# Learned estimates of DFT results for possibly hypothetical materials (not calculations)

ML-DFT-HSE06 gives the (100) surface of LiSr4Si4N8F (P4nc) (from the bulk band edges) an electron affinity χ of 0.01 eV. ML-DFT-r2SCAN predicts that the (001) surface plane of tetragonal CuMg2AlS4 (I-42m) (from the bulk band edges) has an electron affinity χ of 3.79 eV. ML-DFT-r2SCAN gives the (131) surface plane of monoclinic BaCa5O6 (C2/m) (from the bulk band edges) an electron affinity χ of 0.40 eV. ML-DFT-r2SCAN gives the (010) surface plane of triclinic Ga14O20S (P-1) (from the bulk band edges) an electron affinity χ of 4.76 eV. ML-DFT-HSE06 predicts that the (100) surface of BaAs2S6 (C2/c) (from the bulk band edges) has an electron affinity χ of 3.66 eV. ML-r²SCAN+rVV10 predicts that the (0001) surface of Bi2TeS2 (R-3m) (from the bulk band edges) has an electron affinity χ of 5.02 eV. ML-DFT-HSE06 gives the (001) surface plane of monoclinic PtSe2 (C2/c) (from the bulk band edges) an electron affinity χ of 4.87 eV. ML-DFT-HSE06 predicts that the (010) surface plane of monoclinic C12H6KN4O2Br (P2_1/m) (from the bulk band edges) has an electron affinity χ of 3.00 eV. ML-DFT-r2SCAN gives the (100) surface plane of monoclinic SrC2 (C2/c) (from the bulk band edges) an electron affinity χ of 2.60 eV. ML-DFT-r2SCAN gives the (010) surface plane of monoclinic Zn3W2O9 (P2_1/m) (from the bulk band edges) an electron affinity χ of 3.63 eV. ML-DFT-r2SCAN predicts that the (10-1) surface plane of monoclinic CuWO3Cl2 (P2_1/m) (from the bulk band edges) has an electron affinity χ of 6.27 eV. ML-r²SCAN+rVV10 predicts that the (110) surface plane of orthorhombic SiTe2 (Ibam) (from the bulk band edges) has an electron affinity χ of 4.74 eV. ML-DFT-r2SCAN predicts that the (110) surface plane of orthorhombic RbCl·H2O (Pmm2) (from the bulk band edges) has an electron affinity χ of 0.95 eV. ML-DFT-HSE06 gives the (101) surface plane of monoclinic Sr5SnTe6 (P2/m) (from the bulk band edges) an electron affinity χ of 2.34 eV. ML-DFT-r2SCAN gives the (10-12) surface of Li12As2P4O21 (P-3m1) (from the bulk band edges) an electron affinity χ of 2.23 eV. ML-DFT-r2SCAN gives the (110) surface of GdLu3O6 (C2/c) (from the bulk band edges) an electron affinity χ of 0.80 eV. ML-DFT-r2SCAN predicts that the (0001) surface plane of rhombohedral Ca2La2SrW2O12 (R-3) (from the bulk band edges) has an electron affinity χ of 1.19 eV. ML-DFT-HSE06 predicts that the (010) surface plane of triclinic Lu4Zr3O12 (P1) (from the bulk band edges) has an electron affinity χ of 1.36 eV. ML-DFT-r2SCAN predicts that the (-221) surface plane of triclinic Sr4TiN4 (P-1) (from the bulk band edges) has an electron affinity χ of 0.56 eV. ML-DFT-r2SCAN gives the (100) surface of SrThP2S8 (P42/mbc) (from the bulk band edges) an electron affinity χ of 3.88 eV. ML-DFT-r2SCAN predicts that the (02-21) surface of Ra3CaPdSe6 (R-3c) (from the bulk band edges) has an electron affinity χ of 3.57 eV. ML-r²SCAN+rVV10 gives the (103) surface of RbBrCl (I4/mmm) (from the bulk band edges) an electron affinity χ of 3.74 eV. ML-DFT-r2SCAN gives the (011) surface of Y8MnSc23O48 (P1) (from the bulk band edges) an electron affinity χ of 3.22 eV. ML-DFT-HSE06 predicts that the (110) surface plane of tetragonal CuHg2GaSe4 (I-4) (from the bulk band edges) has an electron affinity χ of 5.16 eV. ML-DFT-r2SCAN predicts that the (0001) surface plane of 6H-perovskite Ba3MgRu2O9 (from the bulk band edges) has an electron affinity χ of 2.67 eV. ML-DFT-HSE06 gives the (001) surface plane of orthorhombic BaB2 (Pnma) (from the bulk band edges) an electron affinity χ of 1.13 eV. ML-r²SCAN+rVV10 gives the (10-11) surface plane of trigonal SrCd2N2 (P-3m1) (from the bulk band edges) an electron affinity χ of 3.04 eV. ML-r²SCAN+rVV10 predicts that the (210) surface plane of cubic KLuMg6S8 (Fm-3m) (from the bulk band edges) has an electron affinity χ of 2.17 eV. ML-DFT-r2SCAN predicts that the (111) surface plane of orthorhombic Mg3SbP (Pba2) (from the bulk band edges) has an electron affinity χ of 2.87 eV. ML-DFT-HSE06 gives the (010) surface of Na3AgPdPtSe4 (Pmn21) (from the bulk band edges) an electron affinity χ of 3.63 eV. ML-DFT-HSE06 predicts that the (001) surface plane of orthorhombic K2ReOF5 (Pnma) (from the bulk band edges) has an electron affinity χ of 2.58 eV. ML-DFT-HSE06 predicts that the (101) surface of CaP4Te2 (Pnma) (from the bulk band edges) has an electron affinity χ of 3.54 eV.